Crystal & Space group & Functional & Stabilisation energy of the hole polaron [meV] \\
\hline
ScAg$_3$S$_3$ & R$\bar{3}$ & ML-DFT-r2SCAN & 44 \\
La3GdO6 & Ia-3 & ML-DFT-r2SCAN & 273 \\
Ca$_2$Hf$_7$O$_{16}$ & R$\bar{3}$ & ML-DFT-r2SCAN & 370 \\
stannous bromide (SnBr$_2$) & P6$_3$mc & ML-r2SCAN+rVV10 and r2SCAN & 92 \\
BaIn$_5$Au$_2$F$_{10}$ & P1 & ML-DFT-r2SCAN & 146 \\
KNiPSe$_4$ & P4$_2$/mnm & ML-r2SCAN+rVV10 and r2SCAN & 52 \\
Y$_3$Nb$_4$BiSe$_{16}$ & P2$_1$ & ML-DFT-r2SCAN & 25 \\
Mg5Te4Se & I-4m2 & ML-r2SCAN+rVV10 and r2SCAN & 48 \\
Ni$_3$Mo$_2$O$_9$ & P2$_1$/m & ML-DFT-r2SCAN & 174 \\
BiScTeO$_6$ & P$\bar{3}$1c & ML-DFT-r2SCAN & 130 \\
MgHfN$_2$ & Pnma & ML-DFT-r2SCAN & 95 \\
SrCa$_5$Se$_6$ & C2/c & ML-r2SCAN+rVV10 and r2SCAN & 56 \\
C$_4$H$_5$LiS$_2$ & C2/c & ML-r2SCAN+rVV10 and r2SCAN & 66 \\
La$_2$Ni$_3$O$_8$ & C2/m & ML-r2SCAN+U & 120 \\
CsTlSiSe$_3$ & C2/m & ML-DFT-r2SCAN & 58 \\
Lu3BiO6 & Ia-3 & ML-DFT-r2SCAN & 240 \\
Tl$_2$ZrTe$_3$ & P2$_1$/m & ML-r2SCAN+rVV10 and r2SCAN & 10 \\
lithium zinc thiophosphate (LiZnPS$_4$) & P4$_2$/mnm & ML-r2SCAN+rVV10 and r2SCAN & 71 \\
RbKS & P4/nmm & ML-r2SCAN+rVV10 and r2SCAN & 166 \\
RaZn5Te6 & C2/m & ML-r2SCAN+rVV10 and r2SCAN & 21 \\
BaMo4O8(PO4)2 & I-42m & ML-r2SCAN+U & 234 \\
Ba$_2$PbTe$_3$ & Immm & ML-r2SCAN+rVV10 and r2SCAN & 38 \\
Sr$_3$Ca$_9$Ga$_8$As$_{16}$ & Pnnm & ML-r2SCAN+rVV10 and r2SCAN & 17 \\